At the ML-DFT-r2SCAN level, Sc3GaS6 (R3) shows a bulk modulus of 85 GPa.